Machine-learning estimates, not calculations

Within ML-estimated r2SCAN+rVV10, potassium lutetium sulfide (10-11) [R-3m] with an Ag3Sn(001) [Pmmn] overlayer (remark: this method failed a lab check: work of separation) is found to have an interfacial work of separation of 0.46 J/m².
Within ML-estimated r2SCAN+rVV10, Au(111) on Mo-ended Mo3Si(110) (A15 structure) (remark: this method has passed no lab check, and failed one on pairs that react) is found to have an interfacial work of separation of 3.38 J/m².